Approximate values from a learned model for real and hypothetical materials (not simulated directly)

ML-DFT (r2SCAN) predicts that amorphous As77Sr23 oxynitride with 22% N (remark: a learned potential made the glass) has an energy of formation (E$_{form}$) of -1.80 eV/atom.